a Nd3TaO4Cl6(11-20) slab (space group P63/m, no. 176) was studied in ML-r2SCAN+rVV10 (remark: 4f levels left out), where its ionization potential equals 8.10 eV. Within ML-r2SCAN with HSE06's shift, amorphous boron silicon germanium oxide (Si/(B+Si+Ge) = 0.42, Ge/(B+Si+Ge) = 0.15) (remark: a learned potential made the glass; this method failed a lab check) is found to have an estimated optical gap E_opt from Tauc extrapolation of 6.57 eV. the InxAl1−xAs (x = 0.6875)/Zn0.6875Cd0.3125S0.375Se0.625 heterojunction grown on ZnSe0.875Te0.125(001) was studied in ML-HSE06 + SOC (remark: this method failed a lab check), where its E_v(In0.6875Al0.3125As) - E_v(Zn0.6875Cd0.3125S0.375Se0.625) equals 1.10 eV. Within ML-r2SCAN, amorphous phosphorus hafnium oxide (Hf/(P+Hf) = 0.36) (remark: a learned potential made the glass) is found to have a zero-frequency dielectric constant of 7.19.